# Estimates from a network trained on simulations for materials that may not exist

* Nb3Ni on amorphous SiO2: ML-DFT-r2SCAN (remark: a learned potential made the glass) unrelaxed W_sep 1.88 J/m2
* C22H22N4NiO4 (P-1): ML-r²SCAN+rVV10 electron effective mass 7.4 m₀
* nickel(II) molybdate (P2/c), (010) facet, from the bulk band edges: ML-DFT-HSE06 VBM depth below vacuum 7.48 eV
* melt-quenched amorphous Ga0.91Ti0.09O1.545: ML-r²SCAN+rVV10 (remark: a learned potential made the glass) formation energy -2.13 eV atom⁻¹
* Pt3Sc on amorphous SiO2: ML-DFT-r2SCAN (remark: a learned potential made the glass; this method failed a lab check) eWF 4.44 eV
* Ir8NbTa2 (C2/m): ML-DFT-r2SCAN plasma frequency 3.57 eV
* HfSiS/1L PbI2: ML-r²SCAN+rVV10 with HSE06 band edges (remark: this method failed a lab check) n-type Schottky barrier height 0.48 eV
* PSiV (C2/m): ML-DFT-r2SCAN G-modulus 155 GPa
* AuCa2Ga2 (C2/m): ML-DFT-r2SCAN electron-phonon resistivity at 300 K 43.7 μΩ-cm
* tricalcium tungstate (R-3), N_O center: ML-DFT-HSE06 (remark: further charges may be stable) (+1/0) CTL above the VBM 1.74 eV
* melt-quenched amorphous Ga34Se66: ML-r²SCAN+D3 (remark: a learned potential made the glass) predicted gap without tail states 1.73 eV
* Ag3HfO5Rh (P-31m), (11-22) facet: ML-DFT-r2SCAN surface energy 1.15 J/m2
* amorphous Zr65Bi25Al10 oxide: ML-DFT-r2SCAN (remark: a learned potential made the glass) static dielectric constant 23.6
* FrNaTe (P4/nmm): ML-DFT-HSE06 optical dielectric constant 4.16
* Ir9MgNi6Y2 (R3m), (21-31) facet: ML-r²SCAN+rVV10 work function φ 4.47 eV
* CaLa2Se4 (Pnma): ML-DFT-r2SCAN low-frequency dielectric constant 17.8